Estimated by a model fitted to DFT

Formula & Symmetry & Case & Method & Remark & Result \\
\hline
3C-SiC & F-43m & O_Si substitution beside Be in place of one Si atom & estimated HSE06 & shallow levels aren't counted & energy of the -1/-2 transition below the conduction band bottom 0.05 eV \\
α-Al2O3 & R-3c & Fe_i interstitial paired with a H_i interstitial & ML-HSE06 & shallow levels aren't counted & +2/+1 transition level relative to the CBM (downward) 4.37 eV \\
rock-salt MgO & - & F_O substitutional defect and In occupying one Mg site side by side & ML-predicted HSE06 & shallow levels aren't counted & 0/-1 level below the conduction band minimum 0.02 eV \\
monoclinic ZrO2 & - & Nb at a site normally held by Zr adjacent to O occupying one Zr site & ML-HSE06 & shallow levels aren't counted & ε(0/-1) measured down from the conduction band edge 2.11 eV \\
ZB GaAs & - & complex of Cl replacing an As atom and Ga substituting for As & ML-estimated HSE06 & shallow levels aren't counted & transition level below conduction band (+1/0) 1.11 eV \\
wurtzite GaN & - & O interstitial in the first coordination shell of substitutional As on the N site & ML-estimated HSE06 & shallow levels aren't counted & CBM-referenced depth of ε(+2/+1) 2.41 eV \\
rhombohedral perovskite LaAlO3 & - & missing O atom beside Mo on the La site & ML-estimated HSE06 & shallow levels aren't counted & energy of the +5/+4 transition below the conduction band bottom 3.65 eV \\
m-HfO2 & - & nearest-neighbour pair of P substituting for Hf and the Nb-on-Hf substitution & ML-HSE06 & shallow levels aren't counted & charge transition level (+1/0) below the conduction band minimum 1.74 eV \\
wurtzite AlN & - & substitutional germanium on the aluminum sublattice next to a C_i interstitial & surrogate HSE06 & shallow levels aren't counted & transition level below conduction band (+2/+1) 3.93 eV \\
diamond-cubic Ge & - & Li_i-Na_i pair & ML-predicted HSE06 & shallow levels aren't counted & ε(+2/0) measured down from the conduction band edge 0.13 eV \\
beta-Si3N4 & - & Ca on Si's site next to Lu on Si's site & surrogate HSE06 & shallow levels aren't counted & -1/-2 level below the conduction band minimum 3.82 eV \\
zinc-blende SiGe & F-43m & nearest-neighbor pair of carbon in place of one silicon atom and silver in place of one silicon atom, an ordered alloy & ML-predicted HSE06 & shallow levels aren't counted & ε(-1/-2) measured down from the conduction band edge 0.27 eV \\
wurtzite ZnO & - & V_Zn-Cu_i complex & ML-HSE06 & shallow levels aren't counted & depth of the +1/0 level below the CBM 1.84 eV \\
diamond cubic Si & - & vacant silicon site next to interstitial nickel & ML-predicted HSE06 & shallow levels aren't counted & charge transition level (-1/-2) below the conduction band minimum 0.17 eV \\
HfZrO4 & Pc & single Si atom replacing O and Ca occupying one Hf site on neighbouring sites, an ordered alloy & ML-HSE06 & shallow levels aren't counted & transition level below conduction band (0/-2) 2.14 eV \\
cubic Sc2O3 & - & interstitial lithium paired with a sodium atom at an interstitial site & ML-estimated HSE06 & shallow levels aren't counted & transition level below conduction band (+2/0) 0.63 eV \\